Task: estimate the ML-r2SCAN+rVV10 with HSE06 band edges result for Fm-3m PbS(100) on I-42d MgGeAs2(001).
Answer: valence-band edge of PbS above that of MgGeAs2 0.14 eV